Machine-learning estimates, not calculations

formula, method, remark, work of separation W_sep [J m-2]
P4/mmm FePt(100) on I4/mmm Tb2O2Te(101), estimated r²SCAN+rVV10, this method failed a lab check: work of separation, 1.9
TaN (101̄0) [P6̄2m]/ZrPtGe (001) [Pnma] stack, estimated r²SCAN+rVV10, -, 3.4
Ti₃AlN (110) [Pm3̄m]/VH₂ (110) [Fm3̄m] stack, estimated r²SCAN+rVV10, -, 4.9
P-3m1 CaMg2As2(0001) on P4/nmm WO3(001), estimated r²SCAN+rVV10, -, 0.8
LiPd (0001) [P6̄m2]/Ta₂Si (112) [I4/mcm] stack, estimated r²SCAN+rVV10, -, 3.7
SrCaSn (001) [Pnma]/Si₃N₄ (101̄0) [P6₃/m] stack, estimated r²SCAN+rVV10, -, 1.9
Pb (111)–YAlO₃ (010) interface, estimated r²SCAN+rVV10, this method failed a lab check: a work of adhesion's change between two substrates, 1.1
Cu₂ZnSnS₄ (001) [I4̄]/Ba₃GeO (010) [Pnma] stack, estimated r²SCAN+rVV10, -, 1.8